Surrogate-model predictions

Q: What does surrogate r2SCAN+rVV10 give for P63/mmc Hf(10-10) on Fm-3m Ag(110)?
A: The work of separation W_sep is 2.66 J/m².

Task: estimate the surrogate r2SCAN+rVV10 result for the hexagonal Cr2AlC (0001)/cubic FeNi3 (100) interface.
Answer: work of separation W_sep 6.15 J/m²

Q: What does surrogate r2SCAN+rVV10 give for the cubic SnF3 (100)/rock-salt NaI (100) interface?
A: The work of separation W_sep is 0.35 J/m².

Q: What does surrogate r2SCAN+rVV10 give for the B2 ErMg (100)/hexagonal YB2 (11-20) interface?
A: The work of separation W_sep is 2.67 J/m².

Task: estimate the surrogate r2SCAN+rVV10 result for an AgMg (110)/V2C (110) (ζ-Fe2N type) stack (remark: this method has passed no lab check, and failed one on pairs that react).
Answer: work of separation W_sep 2.63 J/m²

Q: What does surrogate r2SCAN+rVV10 give for Imm2 Cu2SnTe3(121) on Pm-3m TiRe(110)?
A: The work of separation W_sep is 2.75 J/m².

Q: What does surrogate r2SCAN+rVV10 give for I4/mcm W2B(211) on P63/mcm Zr5Al3C(10-10)?
A: The work of separation W_sep is 4.21 J/m².

Q: What does surrogate r2SCAN+rVV10 give for the monoclinic BiVO4 (11-1)/rhombohedral MgCN2 (01-12) interface?
A: The work of separation W_sep is 0.5 J/m².